crystal, functional, remark, electron barrier [eV]
YSn3/AlGaAs2 (110) Schottky junction, ML-r2SCAN with HSE06 band edges, this method failed a lab check, 0.93
SrSi/In2AsP (001) Schottky junction, ML-r2SCAN with HSE06 band edges, this method failed a lab check, -0.33